Machine-learning estimates, not calculations

{"formula": "Zr3AlN (001) grown on YSi (001)", "xc": "ML-predicted r2SCAN+rVV10", "work of separation W_sep [J m-2]": 2.13}
{"formula": "Fm-3m Ac(111) on I-42d ZnGeAs2(110)", "xc": "ML-predicted r2SCAN+rVV10", "remark": "this method failed a lab check: work of separation", "work of separation W_sep [J m-2]": 1.99}
{"formula": "AgGaS2 (101) grown on tetragonal GeO2 (100)", "xc": "ML-predicted r2SCAN+rVV10", "work of separation W_sep [J m-2]": 0.31}
{"formula": "KN3 (001) grown on Zn2SnO4 (001) [spinel (100)]", "xc": "ML-predicted r2SCAN+rVV10", "work of separation W_sep [J m-2]": 0.63}
{"formula": "TaGe2 (10-10) grown on TiAlN2 (001) [rock salt (100)]", "xc": "ML-predicted r2SCAN+rVV10", "work of separation W_sep [J m-2]": 2.35}
{"formula": "RuB2 (001) grown on SiS2 (010)", "xc": "ML-predicted r2SCAN+rVV10", "remark": "this method failed a lab check: work of separation", "work of separation W_sep [J m-2]": 0.95}
{"formula": "SrMg2N2 (10-11) grown on MgF2 (101)", "xc": "ML-predicted r2SCAN+rVV10", "work of separation W_sep [J m-2]": 0.95}
{"formula": "F-43m BeSe(110) on Cmm2 V2MoO8(010)", "xc": "ML-predicted r2SCAN+rVV10", "work of separation W_sep [J m-2]": 1.01}
{"formula": "P63/mmc Mg(10-10) on P63/mmc Re(0001)", "xc": "ML-predicted r2SCAN+rVV10", "work of separation W_sep [J m-2]": 2.78}
{"formula": "Au (100) grown on Cs2PbCl6 (100)", "xc": "ML-predicted r2SCAN+rVV10", "remark": "this method failed a lab check: work of separation", "work of separation W_sep [J m-2]": 0.26}
{"formula": "PdTe (0001) grown on TaTe2 (20-1)", "xc": "ML-predicted r2SCAN+rVV10", "work of separation W_sep [J m-2]": 0.97}
{"formula": "Pbcn V2C(110) on I23 Bi12SiO20(110)", "xc": "ML-predicted r2SCAN+rVV10", "remark": "this method failed a lab check: work of separation", "work of separation W_sep [J m-2]": 3.55}
{"formula": "K (110) grown on HfSi2 (010)", "xc": "ML-predicted r2SCAN+rVV10", "work of separation W_sep [J m-2]": 1.04}
{"formula": "PrMg2 (111) grown on MnPt (110)", "xc": "ML-predicted r2SCAN+rVV10", "work of separation W_sep [J m-2]": 2.93}
{"formula": "Ta5B6 (010) grown on BaNbO3 (100)", "xc": "ML-predicted r2SCAN+rVV10", "work of separation W_sep [J m-2]": 2.46}
{"formula": "MoC (10−10) (tungsten carbide type)/Ir (111) interface", "xc": "ML-predicted r2SCAN+rVV10", "remark": "this method has passed no lab check, and failed one on pairs that react", "work of separation W_sep [J m-2]": 4.76}
{"formula": "Sb2Te (0001) grown on TiIr3 (111)", "xc": "ML-predicted r2SCAN+rVV10", "work of separation W_sep [J m-2]": 2.07}
{"formula": "CuAu3 (110) grown on NbIr (110)", "xc": "ML-predicted r2SCAN+rVV10", "work of separation W_sep [J m-2]": 3.49}
{"formula": "LaTe (100) grown on Mg2PN3 (100)", "xc": "ML-predicted r2SCAN+rVV10", "remark": "this method failed a lab check: work of separation", "work of separation W_sep [J m-2]": 0.51}
{"formula": "Fd-3m ZrW2(111) on Cmcm NiB(010)", "xc": "ML-predicted r2SCAN+rVV10", "work of separation W_sep [J m-2]": 4.38}
{"formula": "CoSi (110) grown on Ti6O (0001)", "xc": "ML-predicted r2SCAN+rVV10", "work of separation W_sep [J m-2]": 4.19}
{"formula": "Pt3Ge (112) grown on Al (100)", "xc": "ML-predicted r2SCAN+rVV10", "work of separation W_sep [J m-2]": 3.93}
{"formula": "KMgF3 (100) grown on MgH2 (100)", "xc": "ML-predicted r2SCAN+rVV10", "work of separation W_sep [J m-2]": 0.47}
{"formula": "I4/mmm In(101) on Cmcm DyCl3(021)", "xc": "ML-predicted r2SCAN+rVV10", "remark": "this method failed a lab check: work of separation", "work of separation W_sep [J m-2]": 0.38}
{"formula": "BaS3 (101) grown on TlErS2 (0001)", "xc": "ML-predicted r2SCAN+rVV10", "work of separation W_sep [J m-2]": 0.4}
{"formula": "FeAl3Si2 (100) grown on SrS (100)", "xc": "ML-predicted r2SCAN+rVV10", "remark": "this method failed a lab check: work of separation", "work of separation W_sep [J m-2]": 0.64}
{"formula": "Ba3V2O8 (0001) grown on Ba3As2O8 (0001)", "xc": "ML-predicted r2SCAN+rVV10", "work of separation W_sep [J m-2]": 1.37}
{"formula": "Cr3C2 (001) grown on CoGa3 (001)", "xc": "ML-predicted r2SCAN+rVV10", "work of separation W_sep [J m-2]": 3.77}
{"formula": "SrMg2Sb2 (0001) grown on RbHoSe2 (0001)", "xc": "ML-predicted r2SCAN+rVV10", "work of separation W_sep [J m-2]": 0.23}
{"formula": "Im-3m Fe(110) on Im-3m Mo(110)", "xc": "ML-predicted r2SCAN+rVV10", "work of separation W_sep [J m-2]": 5.13}
{"formula": "R-3c Al2O3(01-12) on P4/mbm KAlF4(001)", "xc": "ML-predicted r2SCAN+rVV10", "work of separation W_sep [J m-2]": 0.46}
{"formula": "Os (0001) grown on Pd3Sn (100)", "xc": "ML-predicted r2SCAN+rVV10", "work of separation W_sep [J m-2]": 4.41}